Rough figures, taken from calculations and perturbed at random

Task: estimate the approximate DFT-HSE06 result for cobalt interstitial migration in rutile germanium(IV) oxide (P4_2/mnm) (charge state +3) (remark: At the highest saddle the closed shell isn't the lowest electronic state; If the spin changes on the way, to 4 unpaired electrons, the barrier in r2SCAN in the smaller cell could be as low as 1.75 eV; If the spin changes on the way, to 2 unpaired electrons, the barrier in r2SCAN could be as low as 1.59 eV; If the spin changes on the way, to 2 unpaired electrons, the barrier in HSE06 could be as low as 1.46 eV).
Answer: migration energy barrier along the [1 -1 0] direction 2.44 eV